Estimates for ideal, clean interfaces

Within estimated r2SCAN+rVV10, hexagonal Ti (0001) on a tetragonal PtS (110) substrate (remark: this method failed a lab check: work of separation) is found to have a work of separation of 4.14 J/m^2. Pnma TiB(101) on P63/mmc Mo2GaC(0001) was studied in estimated r2SCAN+rVV10, where its work of separation equals 5.1 J/m^2. orthorhombic Zr$_3$AlN (010) on a trigonal Sc$_2$C (0001) substrate was studied in estimated r2SCAN+rVV10, where its work of separation equals 2.76 J/m^2. I4/mcm AgAuF4(112) on F-43m BeTe(111)B was studied in estimated r2SCAN+rVV10, where its work of separation equals 1.52 J/m^2. cubic SrHg (100) on a rutile-type RuO$_2$ (110) substrate was studied in estimated r2SCAN+rVV10, where its work of separation equals 3.15 J/m^2. Within estimated r2SCAN+rVV10, cubic FeNi$_3$ (100) on a hexagonal CdS (11$\bar{2}$0) substrate (remark: this method failed a lab check: work of separation) is found to have a work of separation of 2.3 J/m^2. orthorhombic CuTe (001) on a monoclinic LuNbO$_4$ (110) substrate was studied in estimated r2SCAN+rVV10 (remark: this method failed a lab check: work of separation), where its work of separation equals 0.38 J/m^2. Fm-3m NbC(100) on I41/a CaMoO4(001) was studied in estimated r2SCAN+rVV10 (remark: this method failed a lab check: work of separation), where its work of separation equals 0.8 J/m^2. Within estimated r2SCAN+rVV10, cubic LiZn (110) on a NaCl-type TbAs (100) substrate is found to have a work of separation of 1.44 J/m^2. Within estimated r2SCAN+rVV10, cubic SrMg (100) on a Cu3Au-type HfIr$_3$ (100) substrate is found to have a work of separation of 3.81 J/m^2. Within estimated r2SCAN+rVV10, cubic AlAs (100) on a cubic Co$_3$O$_4$ (100) substrate is found to have a work of separation of 3.25 J/m^2. Within estimated r2SCAN+rVV10, anti-ThCr2Si2-type Gd$_2$BiO$_2$ (001) on an orthorhombic CaZrO$_3$ (001) substrate (remark: this method failed a lab check: work of separation) is found to have a work of separation of 1.54 J/m^2. cubic RuAl (110) on a tetragonal CuAu (110) substrate was studied in estimated r2SCAN+rVV10, where its work of separation equals 3.43 J/m^2. Within estimated r2SCAN+rVV10, orthorhombic SiSe$_2$ (110) on an orthorhombic Sr$_2$Ta$_2$O$_7$ (010) substrate is found to have a work of separation of 0.23 J/m^2. Within estimated r2SCAN+rVV10, CuAu-I-type MnPt (101) on a monoclinic In$_6$S$_7$ (001) substrate (remark: this method failed a lab check: work of separation) is found to have a work of separation of 1.48 J/m^2. Within estimated r2SCAN+rVV10, cubic TaC (100) on a rhombohedral MgPSe$_3$ (0001) substrate (remark: this method failed a lab check: work of separation) is found to have a work of separation of 0.65 J/m^2. Within estimated r2SCAN+rVV10, tetragonal AlGaAs$_2$ (112) [zincblende (110)] on a rhombohedral RbLaO$_2$ (10$\bar{1}$4) substrate is found to have a work of separation of 0.45 J/m^2. P4/mmm Ba2Nb5O9(001) on Pm-3m SrTl(111) was studied in estimated r2SCAN+rVV10, where its work of separation equals 1.61 J/m^2. Within estimated r2SCAN+rVV10, Fm-3m CeO2(110) on R-3 TiNb3O6(10-11) is found to have a work of separation of 2.16 J/m^2. Ba (110) bonded to Y-terminated aluminium diboride-structured YB$_2$ (0001) was studied in estimated r2SCAN+rVV10 (remark: this method has passed no lab check, and failed one on pairs that react), where its work of separation equals 1.14 J/m^2. tetragonal Sn (110) on a monoclinic As$_2$Te$_3$ (100) substrate was studied in estimated r2SCAN+rVV10 (remark: this method failed a lab check: work of separation), where its work of separation equals 0.41 J/m^2. Within estimated r2SCAN+rVV10, body-centered cubic Mo (110) on a wurtzite-derived Zn$_2$PN$_3$ (100) substrate (remark: this method failed a lab check: work of separation) is found to have a work of separation of 2.17 J/m^2. Within estimated r2SCAN+rVV10, hexagonal Be (10$\bar{1}$0) on a rhombohedral BaSiF$_6$ (10$\bar{1}$0) substrate (remark: this method failed a lab check: work of separation) is found to have a work of separation of 0.37 J/m^2. face-centered cubic Al (110) on a Cu3Au-type HfIr$_3$ (100) substrate was studied in estimated r2SCAN+rVV10, where its work of separation equals 5.98 J/m^2.